Estimated by a model fitted to DFT

theta-Al2O3 (space group No. 12), (N_O–Ga_Al) defect complex by surrogate HSE06 => binding energy for Ga_Al^{0} + N_O^{+3} -> (Ga_Al–N_O)^{+3} (energy released on pairing) -0.11 eV
anatase TiO2, (C_i–Re_Ti) defect complex by surrogate HSE06 (remark: shallow levels aren't counted) => (0/-1) acceptor level below the conduction band 0.23 eV
bromellite (BeO), (Co_i–V_Be) defect complex by ML-predicted HSE06 => binding energy for V_Be^{-2} + Co_i^{+1} -> (V_Be–Co_i)^{-1} (energy released on pairing) 2.71 eV
hexagonal La2O3, (Zn_La–Mn_La) defect complex by ML-HSE06 (remark: shallow levels aren't counted) => acceptor ionization energy (0/-1) 1.76 eV
cubic TiN (space group No. 225), diffusion of the Se_Ti-V_Ti complex, rock-salt by ML-r2SCAN => migration barrier 3.63 eV
zinc-blende GaSb (space group F-43m), Mo on Ga's site next to a vacancy of Sb by ML-HSE06 (remark: shallow levels aren't counted) => acceptor ionization energy (0/-1) 0.45 eV
tetragonal InGaAs2 (space group No. 115), diffusion of interstitial ruthenium, ordered zinc-blende, neutral by estimated r2SCAN => migration barrier 0.62 eV
monoclinic HfZrO4 (space group No. 7), (La_Hf–Ga_Hf) defect complex, chemically ordered alloy by surrogate HSE06 => binding energy for neutral defects (energy released on pairing) 1.11 eV
Si-I, (Cr_i–Cl_i) defect complex by ML-HSE06 (remark: shallow levels aren't counted) => donor ionization energy (+1/0) 0.15 eV
monoclinic HfO2 (space group P21/c), Nb on Hf's site next to interstitial Cu by ML-HSE06 (remark: shallow levels aren't counted) => (+2/+1) double donor level above the valence band 3.43 eV
tetragonal SrTiO3 (space group No. 140), (W_Ti–Si_Sr) defect complex by ML-estimated HSE06 (remark: shallow levels aren't counted) => (+1/0) donor level above the valence band 3.29 eV
rock salt MgO, (Mn_i–Sc_Mg) defect complex by ML-predicted HSE06 (remark: shallow levels aren't counted) => acceptor ionization energy (0/-1) 6.52 eV
cubic diamond (C), (Li_i–O_C) defect complex by ML-predicted HSE06 => binding energy for O_C^{-1} + Li_i^{0} -> (O_C–Li_i)^{-1} (energy released on pairing) 5.31 eV
cubic GaP (space group No. 216), diffusion of interstitial zirconium, zinc-blende, +4 charge state by ML-predicted HSE06 => migration barrier 2.32 eV
rutile GeO2 (space group P42/mnm), interstitial Be next to interstitial Cl by ML-predicted HSE06 => binding energy for Be_i^{+2} + Cl_i^{-1} -> (Be_i–Cl_i)^{+1} (energy released on pairing) 1.67 eV
hexagonal WS2 (space group No. 194), diffusion of interstitial vanadium, bulk 2H, +2 charge state by ML-estimated r2SCAN => migration barrier 1.41 eV
Ru (space group P63/mmc), Al migration by the vacancy mechanism, hcp, on Ru's site, paired with a vacancy of Ru by estimated r2SCAN => migration barrier 2.09 eV
bixbyite In2O3 (space group No. 206), defect pair of a vanadium interstitial and a missing oxygen atom by ML-HSE06 => binding energy for neutral defects (energy released on pairing) 0.7 eV
β-Si3N4, (V_N–V_N) defect complex by ML-HSE06 => binding energy for V_N^{0} + V_N^{0} -> (V_N–V_N)^{0} (energy released on pairing) 1.67 eV
cubic BAs (space group F-43m), C on As's site next to In on B's site by ML-predicted HSE06 (remark: shallow levels aren't counted) => (0/-1) acceptor level below the conduction band 1.71 eV
monoclinic InGaZnO4 (space group No. 10), diffusion of interstitial rhenium, ordered crystalline, +2 charge state by estimated HSE06 => migration barrier 1.15 eV
wurtzite ZnO (space group P63mc), interstitial Cu next to interstitial Zn by ML-predicted HSE06 => binding energy for Cu_i^{+1} + Zn_i^{+2} -> (Cu_i–Zn_i)^{+3} (energy released on pairing) -0.75 eV
4H-SiC (space group No. 186), (V_C–As_C) defect complex by ML-estimated HSE06 => binding energy for neutral defects (energy released on pairing) 2.08 eV
cubic SiGe (space group No. 216), diffusion of interstitial lanthanum, ordered zinc-blende, +1 charge state by estimated r2SCAN => migration barrier 1.76 eV